None of the values below was calculated or measured; each is a machine-learned estimate of what the named method would yield. Some random noise has been added.

Checked the ML-estimated HSE06 binding energy (positive if they attract) (between neutral defects) for Fe on Y's site next to Sc on Y's site in cubic Y2O3 (Ia-3) and got about 0.5 eV.
What does ML-estimated r2SCAN give for the relaxed work of separation of Cu(111) on tetragonal zirconia-structured ZrO2(101) with B at 0.67 monolayer coverage where the two meet (remark: not checked against measurements)? about 1.0 J/m2.
In ML-estimated HSE06, the binding energy (positive if they attract) (between neutral defects) associated with a complex of lithium incorporated on the aluminum sublattice and a gold interstitial defect in AlAs is 2.4 eV.
For reference, the ML-estimated HSE06 binding energy of the complex for neutral defects (energy cost of separating the pair) for the Cu interstitial adjacent to the Hf interstitial (Cu_{i}–Hf_{i}) in hexagonal La2O3 is 0.52 eV.
When the P-on-Si substitution at the boundary between Si(100) and a film of Na (remark: an idealized interface) is treated with ML-estimated r2SCAN, the interface segregation energy (referenced to the dopant inside the semiconductor, negative if the best interface site attracts it) is -1.57 eV.
We report the ML-estimated r²SCAN+rVV10 interfacial work of separation for the Ir(111)-on-PtCoO2(01-12) interface carrying N at an areal density of 11.6 nm^-2 (remark: this method has passed no lab check, and failed one on pairs that react) as about 0.8 J/m2.
For a system consisting of Zr at an interstitial site at the boundary between Si(110) and a film of Al (fcc) (remark: an idealized interface), the ML-estimated r2SCAN segregation energy (negative when the best interface site is more stable than a site inside the semiconductor) is -2.6 eV.
The predicted relaxed work of separation for the Rh(001)-on-AlF3(10-10) interface carrying an amount of Si equivalent to 0.88 ML (remark: not checked against measurements), using ML-estimated r2SCAN, is about 0.03 J/m2.
This section concerns Os(0001)/C-terminated WC(0001) with 6.8e14 atoms/cm² of Mn between film and substrate (remark: not checked against measurements), whose work of separation after relaxation in ML-estimated r2SCAN is 3.1 J/m2.
Our ML-estimated HSE06 estimate of the complex binding energy (> 0 is attractive) for neutral defects for Sr on Si's site next to interstitial Ni in diamond cubic Si (Fd-3m) is 1.8 eV.
If ML-estimated r2SCAN is used for the Tl(0001)/OsB2(110) boundary decorated with Cl at a dose of 5.2e14 cm^-2 (remark: not checked against measurements), the resulting relaxed adhesion energy (work per area to split the interface, minimized over which surface keeps the impurity) is about 0.1 J/m2.
Property: interfacial work of separation; system: a film of Nb(110) on Pb-terminated PbTiO3(100) with 1/3 ML of H at the interface (remark: not checked against measurements); ML-estimated r2SCAN value: 0.6 J/m2.
With the ML-estimated HSE06 functional, the incremental interstitial binding energy for the Ru_i defect trapped by a monovacancy with two Te substituted in its first shell in Si (remark: all defects neutral) works out to 2.2 eV.
Note on a defect pair of substitutional S on the P site and Ru at an interstitial site in ZB InP: binding energy (positive if they attract) (between neutral defects) with ML-estimated HSE06 is 0.6 eV.
